Estimates, from a fitted model

Columns: ML-estimated lattice thermal conductivity [W/(m K)]; ML-estimated volume per atom [Å³]; ML-estimated bulk modulus [gigapascals]
CoSnV, 10.5 16.19 136
Au5Fe12, 4.89 13.76 140
FeRu3, 16.5 13.26 272
CeCs2Rb3Te4 (Pnma), 0.494 47.3 14.0
AsBa3Sb, 0.75 39.4 30.1
Sn3.95Si0.05P3, 3.36 23.1 49.8
Y0.89Zn0.4Mn3.6Sb12.02, 1.11 24.4 62
OSSi, 8.4 19.60 24.1